{"compound": "WSi₂(110) contact to 1L MoSSe (S side down)", "method": "ML-r2SCAN+rVV10 with HSE06 band edges", "remark": "this method failed a lab check", "electron barrier [eV]": 0.44}
{"compound": "InMoN₂(10-10)", "space_group": "P-3m1, no. 164", "method": "an ML model of the study of adsorption in HSE06 (starting from r2SCAN's structures)", "adsorption energy of H by HSE06 [eV]": -0.83}
{"compound": "Ba₄ZnIn₂(101)", "space_group": "I4/mmm, no. 139", "method": "ML-r²SCAN", "work function [eV]": 2.28}
{"compound": "La₀.₅Y₀.₅Al₀.₅In₀.₅O₃/SrHfO₃ heterojunction grown on BiIn₀.₇₅Lu₀.₂₅O₃(001)", "method": "an ML model of a dielectric-dependent hybrid+SOC", "remark": "this method failed a lab check", "electron barrier from the first layer into the second [eV]": 0.08}
{"compound": "a-Zn-Te-S (30 at.% Te and 20 at.% S, balance Zn)", "method": "ML-r2SCAN+rVV10", "remark": "a learned potential made the glass", "Young's modulus [GPa]": 41.8}
{"compound": "Li₂HgSiSe₄", "space_group": "Pm, no. 6", "method": "ML-r2SCAN+rVV10", "remark": "without LO-TO splitting", "top optical phonon [cm-1]": 490}
{"compound": "Co9Sn3Si16B2O50", "space_group": "P1", "method": "ML-r2SCAN+U+rVV10", "shear modulus [GPa]": 33.5}
{"compound": "P-1 Ca₂V₂O₇(100)/I-42d CuBS₂(101) heterostructure", "method": "ML-r2SCAN+rVV10 with HSE06 band edges", "valence offset (film less substrate) [eV]": -3.10}
{"compound": "La₀.₅Y₀.₅LuO₃/SrHfO₃ heterojunction grown on K₀.₅Ag₀.₅TaO₃(001)", "method": "an ML model of a dielectric-dependent hybrid+SOC", "remark": "this method failed a lab check", "electron barrier from the first layer into the second [eV]": -1.10}
{"compound": "Fm-3m Al(100) on Imma BaAg2(011)", "method": "ML-r2SCAN+rVV10", "remark": "this method failed a lab check", "work of separation [J/m²]": 1.41}
{"compound": "ScTaO₄(101)", "space_group": "P2/c, no. 13", "system": "from the bulk band edges", "method": "ML-HSE", "ionization energy [eV]": 7.53}
{"compound": "MgCdO₂", "space_group": "Pmc2₁, no. 26", "system": "N-on-O substitution, under the most favorable growth conditions for the defect", "method": "ML-r2SCAN with HSE06 band edges", "remark": "further charges may be stable", "formation energy with Fermi level in mid gap [eV]": 3.58}
{"compound": "Ta₂Se contact to 1L MoSe₂", "method": "ML-r2SCAN+rVV10 with HSE06 band edges", "remark": "this method failed a lab check", "electron barrier [eV]": 0.29}
{"compound": "Sr₂Ca₃Si₄", "space_group": "P2₁/c, no. 14", "method": "ML-r²SCAN", "plasma frequency [eV]": 1.48}
{"compound": "Hf3C2", "space_group": "Fddd", "system": "(013) surface", "method": "ML-r²SCAN", "surface energy [J/m2]": 2.15}
{"compound": "UZrS4", "space_group": "C2/m", "method": "ML-r2SCAN+rVV10", "predicted band gap [eV]": 0.29}
{"compound": "Ba₂O₇(01-18)", "space_group": "R-3m, no. 166", "method": "ML-r²SCAN", "surface energy [J/m2]": 0.27}
{"compound": "Sr₃NiO₄(10-11)", "space_group": "R-3c, no. 167", "system": "from the bulk band edges", "method": "ML-r2SCAN+U", "ionization energy [eV]": 3.99}
{"compound": "amorphous silicon aluminum oxynitride (Al/(Si+Al) = 0.41, N/(N+O) = 0.31)", "method": "ML-r2SCAN+rVV10", "remark": "a learned potential made the glass", "formation energy [eV/atom]": -2.39}
{"compound": "Hf₃NbFe₈(10-17)", "space_group": "R3m, no. 160", "method": "ML-GGA-PBEsol", "work function [eV]": 4.06}
{"compound": "C40-structured NbSi₂(11−21)/AgMg(110) interface", "method": "ML-r2SCAN+rVV10", "remark": "this method failed a lab check", "work of separation [J/m²]": 2.11}
{"compound": "In₀.₅₆₂₅Al₀.₄₃₇₅As/AlAs₀.₅P₀.₅ heterojunction grown on InP(001)", "method": "ML-HSE06+SOC", "remark": "this method failed a lab check", "hole barrier from the first layer into the second [eV]": 0.26}
{"compound": "LiBO₂", "space_group": "Pna2₁, no. 33", "method": "ML-HSE", "predicted band gap [eV]": 9.74}
{"compound": "Ag3Zn4Ga", "space_group": "P-4m2", "method": "ML-r²SCAN", "shear modulus [GPa]": 23.7}